Surrogate-model predictions

Within surrogate HSE06, vanadium at an interstitial site complexed with substitutional B on the W site in tungstenite (tungsten disulphide) (P6_3/mmc, #194) is found to have a binding energy (positive if they attract) (B_W(-2) + vanadium_i(+1) → B_W–vanadium_i(-1)) of 2.92 eV.
The Ni interstitial immediately neighbouring substitutional O on the P site in zinc-blende InP was studied in ML-HSE06, where its binding energy at E_F = the conduction band's bottom equals 0.47 eV.
The Nb-on-Ti substitution and a single K interstitial on neighbouring sites in anatase TiO2 was studied in estimated HSE06, where its neutral binding energy equals -0.12 eV.
A complex of a Se_As substitution and a strontium atom occupying a gallium site in zinc-blende GaAs was studied in ML-predicted HSE06, where its binding energy for Se_As(+1) + Sr_Ga(-1) → Se_As–Sr_Ga(0) equals 0.69 eV.
One Li atom in an interstitial position in the first coordination shell of one Sn atom in place of a host In atom in bixbyite In2O3 was studied in surrogate HSE06, where its defect-pair binding energy for Sn_In(+1) + Li_i(+1) → Sn_In–Li_i(+2) equals -0.35 eV.
Within ML-HSE06, the Ge_Ga-Mn_Ga pair in wurtzite GaN is found to have a Fermi-level-dependent binding energy at mid-gap of 0.52 eV.
Migration of interstitial Si in SnO2 (P42/mnm) (rutile, charge 0) was studied in ML-estimated HSE06, where its migration barrier equals 0.79 eV.
Within ML-estimated HSE06, C occupying one O site next to the Cu-on-Al substitution in α-Al2O3 (remark: shallow levels aren't counted) is found to have a -1/-2 ionization level above the VBM of 4.2 eV.
Within estimated HSE06, Cu in place of one Hf atom paired with interstitial O in Hf0.5Zr0.5O2 in hafnia's polar orthorhombic form, with Hf and Zr in alternate (001) planes is found to have a fixed-charge binding energy for Cu_Hf(-1) + O_i(+2) → Cu_Hf–O_i(+1) of 1.76 eV.
Within ML-predicted HSE06, a complex of a tungsten atom occupying a hafnium site and an extra, interstitial hydrogen atom in ferroelectric orthorhombic HfO2 is found to have an energy gain upon W_Hf(-2) + H_i(-1) → W_Hf–H_i(-3) of 0.3 eV.
Within ML-estimated HSE06, mobile interstitial C, q = +2 in hexagonal La2O3 is found to have a migration barrier of 1.39 eV.
The Be_Zn–V_Zn complex in charge state -2 in ZnS (F-43m) (zinc-blende) was studied in ML-r2SCAN, where its diffusion barrier equals 1.57 eV.
The Li interstitial directly beside the O interstitial in 4H-SiC (P63mc) was studied in estimated HSE06, where its binding energy with pair and constituents neutral equals 1.06 eV.
Within ML-predicted HSE06, the nearest-neighbour pair of F on the O sublattice and the Si_O substitutional defect in β-Ga2O3 (C2/m) is found to have a binding energy at E_F = the host's own trapped hole's level of -1.08 eV.
Ta atom at an interstitial site [+5] in ZnSe (zinc-blende) was studied in ML-r2SCAN, where its hopping barrier for long-range diffusion equals 1.97 eV.
The O_As-Ta_Al pair in zinc-blende AlAs was studied in surrogate HSE06 (remark: shallow levels aren't counted), where its ε(+1/0) above the valence band maximum equals 1.48 eV.
O replacing a N atom beside Ga on the Si site in Si2N2O (Cmc21) was studied in ML-HSE06, where its charge-neutral pair binding energy equals 5.45 eV.
One N atom in an interstitial position immediately neighbouring a single Na atom replacing Cd in zinc-blende CdTe was studied in surrogate HSE06 (remark: shallow levels aren't counted), where its +1/0 level, VBM-referenced equals 0.29 eV.
Hf on Zr's site next to P on Si's site in ZrSiO4 (I41/amd) was studied in ML-estimated HSE06 (remark: shallow levels aren't counted), where its transition level above valence band (-1/-2) equals 6.27 eV.
The Cl_N-S_N pair in 2H-AlN was studied in surrogate HSE06 (remark: shallow levels aren't counted), where its location of ε(+1/0) above the valence band edge equals 5.23 eV.
A Se_C substitution next to Sn on the C site in diamond was studied in surrogate HSE06 (remark: shallow levels aren't counted), where its +2/+1 level relative to the VBM equals 2.3 eV.
Within estimated HSE06, Al on Y's site next to Ta on Y's site in bixbyite Y2O3 (remark: shallow levels aren't counted) is found to have a -1/-2 thermodynamic level (from VBM) of 5.49 eV.
The Fe interstitial with charge +2 in HfSiO4 (I41/amd) (zircon-type) was studied in ML-estimated r2SCAN, where its migration enthalpy equals 0.55 eV.
Within ML-predicted HSE06, a single K interstitial as a nearest neighbour of Be substituting for Si in α-quartz SiO2 (remark: shallow levels aren't counted) is found to have a +1/0 charge-state transition energy above the VBM of 1.33 eV.
Within estimated HSE06, F on O's site next to Fe on Zr's site in monoclinic ZrO2 (P21/c) is found to have a fixed-charge binding energy for F_O(+1) + Fe_Zr(0) → F_O–Fe_Zr(+1) of 0.14 eV.
P in place of one O atom next to Sn on the Ga site in InGaZnO4 (P2/m) (an ordered alloy) was studied in ML-estimated HSE06, where its neutral complex dissociation energy equals 1.66 eV.
Within ML-estimated HSE06, an extra, interstitial Na atom beside an extra, interstitial F atom in zinc-blende SiGe (F-43m) (an ordered alloy) is found to have a binding energy (Fermi level at the valence band's top) of -0.04 eV.
A C atom occupying a N site next to substitutional Ge on the B sublattice in zinc-blende BN was studied in ML-predicted HSE06 (remark: shallow levels aren't counted), where its transition level below conduction band (+1/0) equals 5.46 eV.
Within estimated HSE06, S on Ge's site next to Zn on Ge's site in diamond-cubic Ge (Fd-3m) is found to have a binding energy of the pair in charge state 0 of 1.73 eV.
Within ML-estimated HSE06, a nearest-neighbor pair of a carbon interstitial and substitutional carbon on the copper sublattice in cuprite Cu2O is found to have an association energy for C_Cu(+1) + C_i(0) → C_Cu–C_i(+1) of 2.79 eV.
Within estimated r2SCAN, interstitial F atoms in fluorite-type NiSi2 is found to have a migration barrier of 0.74 eV.
Within surrogate HSE06, a complex of substitutional Sr on the W sublattice and Ta in place of one W atom in 2H-WSe2 (P63/mmc) is found to have a binding energy (positive if they attract) (Fermi level at mid-gap) of 0.04 eV.